Properties predicted by machine learning for real and hypothetical materials (not simulated directly).

ML-r2SCAN+rVV10 and r2SCAN predicts that cubic Cs$_8$SiSb$_4$ [Fd$\bar{3}$m] has an electron polaron mass of 0.49 m_e.
ML-r2SCAN+rVV10 and r2SCAN gives Cu4Pb9Se4O19 [P321] an electron polaron mass of 3.92 m_e.